Every entry in this file is a machine-learned estimate of what the listed functional would return, not a calculated or measured result. Some random noise has been added.

Result for B occupying one Ga site and an interstitial Cr atom in adjacent positions in the GaAs (F-43m) lattice, estimated HSE06 level, defect-pair binding energy (all species neutral, positive for attraction): 0.9 eV.
With the estimated HSE06 functional, the binding energy (neutral pair relative to its separate neutral parts, positive if bound) for substitutional Ca on the Zr site immediately neighbouring the Ag interstitial in ZrO2 (P21/c) works out to 4.7 eV.
If estimated HSE06 is used for the nearest-neighbour pair of a single B interstitial and a vacant S site in bulk 2H-WS2, the resulting binding energy (neutral pair relative to its separate neutral parts, positive if bound) is 3.4 eV.
At the estimated HSE06 level, the neutral binding energy (referenced to the two isolated neutral defects, positive if pairing is favoured) for Si substituting for Ga directly beside As substituting for N in GaN (P63mc) is 0.14 eV.
Within estimated HSE06, the defect binding energy (pair and separate parts all uncharged, positive means bound) for ZnS with Te substituting for S sitting right next to interstitial Co comes to 0.3 eV.
For reference, the estimated HSE06 neutral-state binding energy for Ag substituting for Sr paired with an extra N atom between lattice sites at nearest-neighbour distance in tetragonal SrTiO3 is 0.7 eV.
The predicted defect-pair binding energy (all species neutral, positive for attraction) for a vacancy on the Sb sublattice and the Pt_Ga substitutional defect on neighbouring sites in zinc-blende GaSb, using estimated HSE06, is about 1.4 eV.
Estimated defect-pair binding energy (all species neutral, positive for attraction) for Bi on the F sublattice immediately neighbouring a vacant F site in fluorite CaF2 (estimated HSE06): 3.5 eV.
The estimated HSE06 result for the neutral-state binding energy of a complex of N at a site normally held by Se and P on the Se sublattice at nearest-neighbour separation in WSe2 (P63/mmc) is about 0.8 eV.
For reference, the estimated HSE06 defect binding energy (pair and separate parts all uncharged, positive means bound) for an extra H atom between lattice sites paired with substitutional Si on the O site at nearest-neighbour distance in anatase TiO2 is 0.7 eV.
Next is monolayer MoS2 containing the Li_Mo substitutional defect and one W atom adsorbed on the sheet as nearest neighbours, where estimated HSE06 puts the neutral complex binding energy at about 6.2 eV.
Here the binding energy (energy released when two neutral defects form a neutral pair) for Cl at an interstitial site next to the In_Ga substitutional defect in GaAs is given by estimated HSE06 as 0.0 eV.
This section concerns C at a site normally held by O and a single Ti interstitial side by side in hafnon, HfSiO4, whose neutral-pair binding energy (positive when the pair is more stable than its separate neutral parts) in estimated HSE06 is 6.6 eV.
